Estimates, from a fitted model

Columns: ML-estimated volume per atom [Å³]; ML-estimated formation energy [eV/atom]; ML-estimated thermal conductivity [W/(m K)]
Li3InSiO5 = 10.53 -2.54 4.51
Hg3Se2IBr = 30.6 -0.40 0.294
Ti1.038Mn0.05Fe0.8573H1.9Ru0.0547 = 8.19 -0.37 11.0
CsCaF4 = 18.33 -3.19 1.55
GaPH9C3F3 = 10.72 -0.66 1.63
PrTaO4 = 13.37 -3.52 2.54
LuO = 13.05 -3.09 26.0
V2AgH6C3F14 = 11.20 -1.84 1.17
KBaVS4 = 27.4 -1.51 1.10
ordered GdCl0.5I0.5O = 21.8 -3.20 2.48
LaCoSi3 = 16.92 -0.66 20.8
GdPdRh = 18.02 -0.77 15.8
P3H8N2O8 = 9.79 -1.46 1.66
K2MnCuC6N6 = 16.70 -0.08 2.06
HoFePd2 = 17.02 -0.63 20.2
B6Mn2Rh21 = 12.41 -0.28 13.2